At the ML-HSE06+SOC level, GaP/GaAs0.5P0.25Sb0.25 on GaAs(110) (remark: this method failed a lab check) shows a valence band offset ΔE_v (positive if lower in GaAs0.5P0.25Sb0.25) of -0.60 eV. According to ML-HSE06+SOC, In0.1875Al0.625Ga0.1875As/In0.125Al0.875P on AlAs(001) (remark: this method failed a lab check) has a valence band offset ΔE_v (positive if lower in In0.125Al0.875P) of 0.56 eV. At the ML-HSE06+SOC level, the AlxGa1−xAs (x = 0.3125)/Si1−xGex (x = 0.84375) heterojunction, coherently strained to (001)-oriented GaAs (remark: this method failed a lab check) shows a valence band offset ΔE_v (positive if lower in Si0.15625Ge0.84375) of -0.65 eV. At the ML-HSE06+SOC level, Si0.84375Ge0.15625/Si0.9375Sn0.0625 on GaAs(001) (remark: this method failed a lab check) shows a valence band offset ΔE_v (positive if lower in Si0.9375Sn0.0625) of 0.01 eV. According to ML-HSE06+SOC, the In0.75Al0.25As0.3125P0.125Sb0.5625/MgTe heterojunction, coherently strained to (001)-oriented CdTe (remark: this method failed a lab check) has a valence band offset ΔE_v (positive if lower in MgTe) of 1.25 eV. According to ML-HSE06+SOC, In0.3125Ga0.6875N/In0.375Al0.625N on AlN(0001) (remark: this method failed a lab check) has a valence band offset ΔE_v (positive if lower in In0.375Al0.625N) of 0.31 eV. At the ML-HSE06+SOC level, the InxAl1−xP (x = 0.125)/MgS1−xSex (x = 0.3125) heterojunction, coherently strained to (110)-oriented InP (remark: this method failed a lab check) shows a valence band offset ΔE_v (positive if lower in MgS0.6875Se0.3125) of 1.50 eV. At the ML-HSE06+SOC level, the InAs1−xSbx (x = 0.25)/InAs heterojunction, coherently strained to (001)-oriented GaSb (remark: this method failed a lab check) shows a valence band offset ΔE_v (positive if lower in InAs) of 0.28 eV. At the ML-HSE06+SOC level, the Si1−xGex (x = 0.125)/Hg0.125Zn0.5Cd0.375S heterojunction, coherently strained to (001)-oriented GaP (remark: this method failed a lab check) shows a valence band offset ΔE_v (positive if lower in Hg0.125Zn0.5Cd0.375S) of 1.13 eV. According to ML-HSE06+SOC, Al0.1875Ga0.8125N/In0.3125Al0.5625Ga0.125N on AlN(0001) (remark: this method failed a lab check) has a valence band offset ΔE_v (positive if lower in In0.3125Al0.5625Ga0.125N) of -0.27 eV. At the ML-HSE06+SOC level, the HgxMg1−xS (x = 0.3125)/Al0.25Ga0.75As0.625Sb0.375 heterojunction, coherently strained to (001)-oriented ZnSe (remark: this method failed a lab check) shows a valence band offset ΔE_v (positive if lower in Al0.25Ga0.75As0.625Sb0.375) of -2.02 eV. According to ML-HSE06+SOC, In0.1875Ga0.8125N/Mg0.125Cd0.0625Zn0.8125O on GaN(0001) (remark: this method failed a lab check) has a valence band offset ΔE_v (positive if lower in Mg0.125Cd0.0625Zn0.8125O) of 0.18 eV. According to ML-HSE06+SOC, Al0.4375Ga0.5625As0.5625P0.4375/In0.1875Ga0.8125As on InP(001) (remark: this method failed a lab check) has a valence band offset ΔE_v (positive if lower in In0.1875Ga0.8125As) of -0.26 eV. At the ML-HSE06+SOC level, the InxGa1−xAs (x = 0.125)/Si1−xGex (x = 0.5625) heterojunction, coherently strained to (001)-oriented GaAs (remark: this method failed a lab check) shows a valence band offset ΔE_v (positive if lower in Si0.4375Ge0.5625) of -0.18 eV. At the ML-HSE06+SOC level, the InP/Al0.375Ga0.625P0.9375Sb0.0625 heterojunction, coherently strained to (110)-oriented Ge (remark: this method failed a lab check) shows a valence band offset ΔE_v (positive if lower in Al0.375Ga0.625P0.9375Sb0.0625) of 0.13 eV. At the ML-HSE06+SOC level, the MgTe/ZnxCd1−xTe (x = 0.8125) heterojunction, coherently strained to (001)-oriented InP (remark: this method failed a lab check) shows a valence band offset ΔE_v (positive if lower in Zn0.8125Cd0.1875Te) of -0.69 eV. According to ML-HSE06+SOC, the InAs1−xPx (x = 0.375)/InAs0.625P0.1875Sb0.1875 heterojunction, coherently strained to (001)-oriented InP (remark: this method failed a lab check) has a valence band offset ΔE_v (positive if lower in InAs0.625P0.1875Sb0.1875) of -0.38 eV. At the ML-HSE06+SOC level, the In0.5Ga0.5As0.4375P0.5625/Al0.25Ga0.75As0.375Sb0.625 heterojunction, coherently strained to (001)-oriented GaAs (remark: this method failed a lab check) shows a valence band offset ΔE_v (positive if lower in Al0.25Ga0.75As0.375Sb0.625) of -0.84 eV. At the ML-HSE06+SOC level, the InxGa1−xAs (x = 0.25)/AlAs heterojunction, coherently strained to (001)-oriented AlAs (remark: this method failed a lab check) shows a valence band offset ΔE_v (positive if lower in AlAs) of 0.68 eV. According to ML-HSE06+SOC, the MgxZn1−xO (x = 0.1875)/MgxZn1−xO (x = 0.375) heterojunction, coherently strained to (0001)-oriented GaN (remark: this method failed a lab check) has a valence band offset ΔE_v (positive if lower in Mg0.375Zn0.625O) of 0.20 eV. At the ML-HSE06+SOC level, Al0.125Ga0.875N/In0.125Al0.875N on Al0.1875Ga0.8125N(0001) (remark: this method failed a lab check) shows a valence band offset ΔE_v (positive if lower in In0.125Al0.875N) of 0.36 eV. According to ML-HSE06+SOC, GaAs0.4375Sb0.5625/Zn0.4375Mg0.5625Se on InP(001) (remark: this method failed a lab check) has a valence band offset ΔE_v (positive if lower in Zn0.4375Mg0.5625Se) of 1.85 eV. At the ML-HSE06+SOC level, In0.875Ga0.125As/In0.0625Ga0.9375As0.3125Sb0.6875 on InAs(001) (remark: this method failed a lab check) shows a valence band offset ΔE_v (positive if lower in In0.0625Ga0.9375As0.3125Sb0.6875) of -0.48 eV. According to ML-HSE06+SOC, the InAs0.375P0.3125Sb0.3125/In0.375Al0.625As0.5625Sb0.4375 heterojunction, coherently strained to (001)-oriented GaSb (remark: this method failed a lab check) has a valence band offset ΔE_v (positive if lower in In0.375Al0.625As0.5625Sb0.4375) of 0.14 eV.